These calculated values have been blurred a little, so none is exact

silicon, Sn on the Si sublattice with one Pt atom in place of a host Si atom as its nearest neighbour / approximate HSE06 / thermodynamic charge transition level (+1/0) from the valence band 0.18 eV
HfZrO4 (Pc), vacant O site and the La_Zr substitutional defect side by side, an ordered alloy / approximate HSE06 / thermodynamic charge transition level (+2/+1) from the valence band 0.57 eV
alpha-Al2O3 (R-3c), Hf_Al-Zn_Al complex / approximate HSE06 / transition level above valence band (0/-1) 7.59 eV
rhombohedral LaAlO3, F at an O site next to a Mg_Al substitution / approximate HSE06 / +1/0 thermodynamic level (from VBM) -0.46 eV